Learned estimates of DFT results for materials that may not exist

Hf2Ga2N [P-3m1] by ML-r2SCAN+rVV10 => shear modulus 72 GPa
O in Al at 550 K by ML-DFT-r2SCAN => free energy of segregation to grain boundaries -0.33 eV
Ba3Ga8 [Immm], (010) surface by ML-r2SCAN+rVV10 => work function 3.14 eV
C12H14Y2O4S [Pc] by ML-r2SCAN+rVV10 => formation energy -0.61 eV/atom
BeIr2S4(311) surface [Fd-3m] by ML-r2SCAN+rVV10 => ionization energy 5.27 eV
CaLa2Ga(113) surface [P4/mmm] by ML-DFT-r2SCAN => work function 2.84 eV
Ba2GeS4 [Pnma], (010) surface, from the bulk band edges by ML-r2SCAN+rVV10 => ionization energy 5.92 eV
KSbB2O6 [Cc] by ML-DFT-r2SCAN => formation energy -2.19 eV/atom
Te [R-3m], dilute-limit Ti incorporation by ML-r2SCAN+rVV10 => heat of solution from its element -1.55 eV
CdInPS [R3m], interstitial H atom (H_i), at the allowed chemical potentials that minimize its formation energy by ML-r2SCAN+rVV10 with HSE06 band edges (remark: further charges may be stable) => formation energy with Fermi level in mid gap 1.22 eV
Ce3NdTe4 [Immm] by ML-r2SCAN+rVV10 => shear modulus 25.8 GPa
InSb(110)/TaB2(10-12) by ML-r2SCAN+rVV10 (remark: this method failed a lab check) => work of separation 1.94 J/m²